Neither calculated nor measured, every value below is a machine-learned model's estimate of what the named method would find. Some random noise has been added.

According to ML-HSE06, the pair stabilization energy (energy saved by combining two neutral defects into a neutral complex) for a single O interstitial adjacent to the N-on-O substitution in CeO2 (Fm-3m) equals 1.86 eV.
Checked the ML-HSE06 pairing energy (isolated neutral defects minus neutral pair, positive if bound) for a defect pair in rutile SnO2 with the Cl-on-O substitution next to a single Cd atom replacing Sn and got 3.1 eV.
For the binding energy (drop in energy from two distant neutral defects to one neutral pair) of Si substituting for O with one Ti atom in an interstitial position as its nearest neighbour in HfO2 (P21/c), ML-HSE06 yields 2.3 eV.
We report the ML-HSE06 defect-pair binding energy (all species neutral, positive for attraction) for GaN (P63mc) with P occupying one N site sitting right next to substitutional As on the N site as 0.4 eV.
Turning to the 1NN complex of Y at a site normally held by Ce with Cu substituting for Ce in CeO2 (Fm-3m), the ML-HSE06 binding energy (separated minus paired, all defects neutral) amounts to 0.15 eV.
Density functional theory with ML-HSE06 puts the pair binding energy for Sn on the Ca sublattice adjacent to a vacant F site in CaF2 (Fm-3m) (remark: all defects neutral) at 0.5 eV.
